Estimates, from a fitted model

For each compound: ML-estimated static dielectric constant; ML-estimated bulk modulus [gigapascals]
Fe2Bi3As3O15 19, 80
Li3B6BrO10 6.1, 74
iron(III) sulfide 17, 62
GdInOS2 20, 86
Li2CaNb2O7 (Cmcm) 43, 109
Cs3NbV2O9 13, 31.1
Rb3AlO3 9, 43.6
cobalt(III) oxide 13, 236
PbTi0.28Sn0.72O3 260, 107
TbBi2S4Cl 44, 51
BClO4 4.3, 16.8
CaSi4O9 7.5, 137
Mg4Gd0.75Lu0.25B3O10 9, 140
Mg3MoO6 (R3) 15, 135
HfMoO5 13, 62
Ca0.63Sr0.37MnO3 37, 172
TiMnCl6 7.8, 15.8
LiY(Te2O5)2 19, 43.9
LiBrO3 6.6, 30.4
Ca0.8Ba0.2MnO3 36, 158
K3GeF7 6.4, 31.1
Tm2Ir2Ru3I6O10 9, 49.2
ErNi2O5 14, 175
Rb2WH4S6 6.5, 12.0